Formula  Symmetry  System  Functional  Result
AsMnS  P-1  evaluated at temperature T = 300 K  ML-r²SCAN  percent of heat-carrying phonon scattering due to four-phonon processes 5.73
AlCaPPtSi2Ti2  Amm2  -  ML-r²SCAN  N(E_F) 0.424 per eV per atom
MoTaTe3  P21/m  -  ML-r²SCAN  volume-normalized absorption cross section of a small nanosphere in water (400–700 nm) 8.82 μm²/μm³
TiN(001) in contact with ZrO2(001) (baddeleyite structure)  -  -  ML-r2SCAN+rVV10  equilibrium interface separation d_eq 1.92 Å